Pa2W2O11 (P-1) by ML-DD-r2SCANH with spin-orbit coupling → estimated energy gap 4.49 eV
monoclinic ZnCa2SrTe4 (Cm) by ML-HSE06 → estimated energy gap 1.88 eV